Estimates, from a fitted model

For each compound: ML-estimated bulk modulus B [GPa]; ML-estimated Debye temperature [K]; ML-estimated volume per atom [Å³ per atom]; ML-estimated room-temperature thermal conductivity [W/(m K)]; ML-estimated hardness [gigapascals]
Y₄CdS₇: 74 280 24.1 2.34 3.42
Er₂Tc₂O₇: 186 470 11.90 3.18 12.3
Ba₂Tm₃GaH₁₆: 47.1 350 10.98 2.04 4.33
TiIn: 97 340 19.11 29.7 2.73
SmPb₂O: 63 150 23.3 11.5 1.59
Os₀.₁₉Rh₀.₈₁ [P6₃/mmc, no. 194]: 288 450 13.72 105 1.74
Cd₀.₇₃₅Zn₀.₃₁₅Te: 43.6 180 31.6 2.55 0.83
CrNbS₄ [P4₂/mnm, no. 136]: 52 320 18.22 4.04 4.14
B₀.₆₇C₀.₆₇N₀.₃₃: 254 1300 7.36 88 44.2
Al3Sc0.8Sm0.2: 86 520 18.09 44.1 2.48
Ti₇₁Si₂₉: 136 530 15.81 11.9 13.7
SmCoAs₂: 101 320 18.66 8.6 4.78
ZnSiH₂O₄: 60 410 11.08 4.07 4.11
CuBaTe₂: 41.2 190 29.7 6.3 1.36
RbSi₃BO₈ [P-1, no. 2]: 64 530 13.02 2.19 7.9
LiO₄PtRu [P4₃22, no. 95]: 122 360 10.94 4.31 7.7
Zn₂O₃: 154 450 10.66 6.6 6.5
MoC [P-6m2, no. 187]: 357 780 10.24 143 23.1
Ca(FeN3)4 [Im-3]: 96 510 11.19 8.7 7.0
Ta2InC: 206 340 15.39 30.4 4.51
IrV₂O₄: 204 410 10.81 5.3 9.6
RhSb0.12P0.03: 245 340 14.36 20.2 3.80
Na₁₄Sn₃W₂O₁₉: 76 430 12.09 2.29 3.11
Cr₀.₀₈Mn₅.₉₂N₅.₄: 166 610 9.43 21.8 9.8
NaAs(SiO₃)₂: 51 460 12.57 2.33 5.9
TaPCr₂O₈: 135 560 11.15 4.44 13.3
BaSnPd: 53 190 28.2 4.58 2.74
FeSi2AgO6: 117 490 11.22 3.32 9.0
CrSeBr [Pmmn]: 18.1 210 23.6 4.21 2.06
B₆Ni: 212 940 7.46 39.0 23.3
LuTiO₃: 172 440 11.37 3.34 12.0
SrICl: 30.7 180 32.1 0.84 0.58